Machine-learning estimates, not calculations

* cubic diamond (C), interstitial Ni atom as a nearest neighbour of substitutional Si on the C site: surrogate HSE06 reaction energy gain for Si_C(0) + Ni_i(0) → Si_C–Ni_i(0) 0.25 eV
* zircon-type HfSiO4, C substituting for Si next to La replacing a Si atom: ML-estimated HSE06 binding energy (positive if they attract) (C_Si(-2) + La_Si(-1) → C_Si–La_Si(-3)) 0.26 eV
* monoclinic HfO2 in P21/c, Co_i interstitial beside an Y_Hf substitution: ML-HSE06 binding energy (positive if they attract) (Y_Hf(-1) + Co_i(0) → Y_Hf–Co_i(-1)) 0.22 eV
* 4H-SiC in P63mc, first-neighbour pair formed by one Be atom in an interstitial position and Cl on the C sublattice: estimated HSE06 binding energy (positive if they attract) (Cl_C(+3) + Be_i(+2) → Cl_C–Be_i(+5)) -2.45 eV
* beta-Ga2O3 in C2/m, Re on the Ga sublattice and one Y atom in place of a host Ga atom on neighbouring sites: ML-HSE06 binding energy associated with Re_Ga(0) + Y_Ga(0) → Re_Ga–Y_Ga(0) 0.13 eV
* cubic BAs in F-43m, Ca_B-Cr_i complex: ML-predicted HSE06 binding energy (positive if they attract) (Ca_B(-1) + Cr_i(+1) → Ca_B–Cr_i(0)) 0.95 eV
* wurtzite AlN, germanium replacing an aluminum atom next to tin substituting for aluminum: estimated HSE06 charge-neutral pair binding energy 1.58 eV
* θ-Al2O3, F_O-Fe_i complex: ML-predicted HSE06 association energy for F_O(+1) + Fe_i(+2) → F_O–Fe_i(+3) -1.1 eV
* bixbyite In2O3, Ge on In's site next to interstitial Ni: ML-HSE06 binding energy of the pair in charge state +3 -0.48 eV
* zinc-blende SiGe, 1NN complex of the As_Si substitutional defect with Pd at a site normally held by Si, an ordered alloy: ML-HSE06 E_B (neutral) 0.93 eV
* cubic BN, substitutional Y on the B site in the first coordination shell of a vacancy left by a missing B atom: ML-predicted HSE06 binding energy (attraction positive) for Y_B(0) + v_B(-1) → Y_B–v_B(-1) 2.41 eV
* rutile SnO2 in P42/mnm, substitutional Li on the Sn sublattice next to a Ni atom at an interstitial site: estimated HSE06 binding energy (positive if they attract) (between neutral defects) 6.1 eV
* wurtzite BeO in P63mc, Sc on Be's site next to interstitial Cu: estimated HSE06 binding energy (positive if they attract) (Sc_Be(+1) + Cu_i(+1) → Sc_Be–Cu_i(+2)) -0.38 eV
* low quartz (SiO2), vacancy left by a missing Si atom and substitutional Te on the O site on neighbouring sites: ML-estimated HSE06 charge-conserving binding energy for Te_O(+2) + v_Si(0) → Te_O–v_Si(+2) 10.4 eV
* wurtzite GaN, complex of a zinc atom occupying a gallium site and a nickel interstitial: ML-predicted HSE06 energy gain upon Zn_Ga(-1) + Ni_i(+1) → Zn_Ga–Ni_i(0) 0.95 eV
* zinc-blende GaSb, Si substituting for Ga next to a Cl_i interstitial: estimated HSE06 energy lowering upon pairing, Si_Ga(+1) + Cl_i(-1) → Si_Ga–Cl_i(0) 0.45 eV